Values estimated by a neural network for possibly hypothetical materials (not simulated directly):

| crystal | symmetry | theory | reflectance (550 nm) [%] |
|---|---|---|---|
| CuGeNd | P63/mmc | ML-r²SCAN | 38.6 |